Rough figures, taken from calculations and perturbed at random.

In approximate r²SCAN+rVV10 with HSE06 band edges, the valence offset (film less substrate) associated with the ZnSe(110)/Ge2ON2(110) heterojunction is 1.72 eV.
Approximate DFT-HSE06 binding energy (positive if they attract) (v_Al(0) + v_O(+2) → v_Al–v_O(+2)) for a vacancy of Al next to a vacancy of O in theta-Al2O3 (C2/m): about 1.7 eV.
For the 2D heterostructure Bi2Te2S/phosphorene (remark: this method failed a lab check: barrier for holes), the hole barrier from the lower sheet into the upper expected from approximate r²SCAN+rVV10 with HSE06 band edges is 0.5 eV.
As for a complex of interstitial hydrogen and calcium replacing hafnium in monoclinic hafnium(IV) oxide (#14) (remark: the host may rearrange around Ca_Hf(0)), the binding energy (positive if they attract) (between neutral defects) with approximate DFT-HSE06 comes out at about 4.02 eV.
We report the approximate r²SCAN+rVV10 unrelaxed work of separation for monolayer α-In2Se3 (tetrahedral In down) on Ag(111) as 0.78 J/m².
For a system consisting of Sr migration by the vacancy mechanism in HfO2 (Pca21, polar orthorhombic, on Hf's site, paired with a vacancy of Hf, charge -6), the approximate DFT-HSE06 top of the highest hop in which the guest moves is about 3.04 eV.
Modelling a complex of strontium replacing hafnium and lanthanum replacing hafnium in hafnium zirconate (#7, ordered alloy) (remark: the host may rearrange around La_Hf–Sr_Hf(+2); the host may rearrange around La_Hf(+2); the host may rearrange around Sr_Hf(+2)) with approximate DFT-HSE06, one finds that the binding energy (positive if they attract) (Fermi level at the host's own trapped hole's level) is about -0.23 eV.
For a complex of an oxygen-site vacancy and an oxygen-site vacancy in baddeleyite-type hafnium(IV) oxide, the transition level above valence band (+3/+2) expected from approximate PBE0 is about 3.89 eV.
We report the approximate DFT-HSE06 binding energy (positive if they attract) (between neutral defects) for a complex of a substitutional germanium dopant and a substitutional bismuth dopant in diamond cubic elemental silicon (#227) as about 0.0 eV.
Within the approximate DFT-r2SCAN approximation, the top of the highest hop in which the guest moves for scandium-vacancy-assisted migration of scandium-site zinc in scandium sesquioxide (#206, bixbyite, q = -4) (remark: The guest and the vacancy have formal charges of one sign, so they may repel, and be kept together only by the definition) takes the value 1.53 eV.
In this work, the binding energy (positive if they attract) (between neutral defects) for a complex of a nitrogen-site vacancy and zinc replacing gallium in alpha-gallium mononitride at the approximate DFT-HSE06 level is about 3.77 eV.
Method: approximate DFT-r2SCAN; property: unrelaxed work of separation; structure: the largely disordered Pb3Al/amorphous Al2O3 interface, with 4.5 O/nm² at the interface (remark: a learned potential made the glass); value: about 2.74 J/m².
The segregation energy per defect that approximate DFT-r2SCAN assigns to a Σ13(134) GB in Ir with C_i (site 3) + F_Ir (roomy site) + O_Ir (tight site) is -1.1 eV.
We consider a complex of interstitial carbon and a substitutional gallium dopant in diamond cubic elemental silicon, for which the approximate DFT-HSE06 binding energy (positive if they attract) (between neutral defects) is about 1.1 eV.
Checked the approximate HSE06 + spin-orbit coupling segregation energy from the bulk for sample 4 of silicon contacted by amorphous Ti0.50Si0.50 with the Si atom at site 1 of plane 1 (adjacent to 1 Ti and 4 Si) replaced by B and got -0.7 eV.
Within approximate DFT-r2SCAN, the migration barrier (in all three dimensions) for Ge migration by the interstitial mechanism in Cu2O (Pn-3m, cuprite, charge +2) comes to about 0.80 eV.
